Surrogate-model predictions

Calculations on cubic Cs2TeCl6(110) on top of cubic CaF2(110) with ML-r2SCAN+rVV10 yield a work of separation of 0.2 J/m².
With ML-r2SCAN+rVV10, we obtain for cubic Na2O(111) on top of cubic HgF2(111) a work of separation of 1.47 J/m².
With ML-r2SCAN+rVV10, we obtain for tetragonal NbIr(101) on top of cubic ZnTe(111)A (remark: this method failed a lab check: work of separation) a work of separation of 1.68 J/m².
Calculations on orthorhombic SrRuO3(010) on top of cubic NaCl(100) with ML-r2SCAN+rVV10 (remark: this method failed a lab check: work of separation) yield a work of separation of 1.42 J/m².
Calculations on the interface between Co(0001) and NaCl(110) with ML-r2SCAN+rVV10 (remark: this method failed a lab check: a work of adhesion's change between two substrates) yield a work of separation of 0.62 J/m².
With ML-r2SCAN+rVV10, we obtain for the interface between Sc(0001) and 4H-structured SiC(10−10) (remark: this method failed its lab check) a work of separation of 4.12 J/m².
With ML-r2SCAN+rVV10, we obtain for Fm-3m HgPo(110) on R-3c LaAlO3(10-14) (remark: this method failed a lab check: work of separation) a work of separation of 0.67 J/m².
With ML-r2SCAN+rVV10, we obtain for hexagonal Zr3Al3C5(0001) on top of orthorhombic TiSi(001) a work of separation of 2.18 J/m².
With ML-r2SCAN+rVV10, we obtain for Fm-3m YP(100) on P63/mmc Dy(10-10) a work of separation of 1.57 J/m².
With ML-r2SCAN+rVV10, we obtain for Pnma Ir2Si(001) on F-43m ZnS(110) (remark: this method failed a lab check: work of separation) a work of separation of 1.85 J/m².
Calculations on the interface between Ce(111) and Nb2O5(100) with ML-r2SCAN+rVV10 (remark: this method failed a lab check: a work of adhesion's change between two substrates) yield a work of separation of 2.74 J/m².
Calculations on tetragonal NbP(103) on top of cubic TmMg(100) with ML-r2SCAN+rVV10 yield a work of separation of 3.16 J/m².
Calculations on TiSi2(021) (Cmcm) on top of rhombohedral NiS(02-21) with ML-r2SCAN+rVV10 yield a work of separation of 1.96 J/m².
With ML-r2SCAN+rVV10, we obtain for orthorhombic RuB2(100) on top of hexagonal WC(10-10) a work of separation of 4.15 J/m².
With ML-r2SCAN+rVV10, we obtain for P4/mbm Mo3B2(100) on Fm-3m NaH(100) (remark: this method failed a lab check: work of separation) a work of separation of 1.44 J/m².
With ML-r2SCAN+rVV10, we obtain for I4/mcm Zr2Ni(110) on P-3m1 CaO2H2(0001) (remark: this method failed a lab check: work of separation) a work of separation of 1.15 J/m².
Calculations on tetragonal TaTe4(100) on top of tetragonal Ni3P(110) with ML-r2SCAN+rVV10 yield a work of separation of 1.01 J/m².
With ML-r2SCAN+rVV10, we obtain for orthorhombic YGe(010) on top of tetragonal CuAu(110) a work of separation of 2.47 J/m².
With ML-r2SCAN+rVV10, we obtain for hexagonal Ti2InN(0001) on top of hexagonal ScTe(10-10) a work of separation of 1.52 J/m².
Calculations on P63/mmc Tm(0001) on P4/mmm FePt(100) with ML-r2SCAN+rVV10 yield a work of separation of 4.42 J/m².
Calculations on Fm-3m Ir(100) on Pm-3m ScPd3(100) with ML-r2SCAN+rVV10 yield a work of separation of 5.67 J/m².
With ML-r2SCAN+rVV10, we obtain for the interface between TiAl(101) and WB(110) (remark: this method has passed no lab check, and failed one on pairs that react) a work of separation of 3.81 J/m².
Calculations on P6222 TaGe2(10-10) on Cmcm ZrTe5(010) with ML-r2SCAN+rVV10 yield a work of separation of 1.13 J/m².
With ML-r2SCAN+rVV10, we obtain for cubic VIr3(100) on top of trigonal Ta2C(0001) a work of separation of 6.92 J/m².
With ML-r2SCAN+rVV10, we obtain for cubic NdSe(100) on top of monoclinic Ga4GeO8(001) (remark: this method failed a lab check: work of separation) a work of separation of 1.93 J/m².
With ML-r2SCAN+rVV10, we obtain for cubic LuMg(111) on top of tetragonal BiOCl(001) (remark: this method failed a lab check: work of separation) a work of separation of 0.93 J/m².
Calculations on trigonal CaMg2N2(0001) on top of tetragonal MgGeAs2(100) with ML-r2SCAN+rVV10 yield a work of separation of 1.04 J/m².
Calculations on Pnma PtGe(011) on P-6m2 NbN(10-10) with ML-r2SCAN+rVV10 yield a work of separation of 1.25 J/m².
Calculations on P6/mmm TiB2(10-12) on Pnma PtSi(100) with ML-r2SCAN+rVV10 yield a work of separation of 3.55 J/m².
With ML-r2SCAN+rVV10, we obtain for hexagonal ScB2(10-11) on top of rhombohedral RbIO3(11-20) (remark: this method failed a lab check: work of separation) a work of separation of 3.61 J/m².
Calculations on orthorhombic NiSb2(010) on top of rhombohedral PtTe(0001) with ML-r2SCAN+rVV10 yield a work of separation of 0.62 J/m².
With ML-r2SCAN+rVV10, we obtain for Fm-3m LiF(100) on I-42d MgGeAs2(110) a work of separation of 0.27 J/m².